Neural-network predictions for materials that may not exist (not first-principles results)

When Mo4CuSiC2 (P-6m2) is calculated with ML-r2SCAN, the real part of the relative permittivity at 633 nm is -2.3.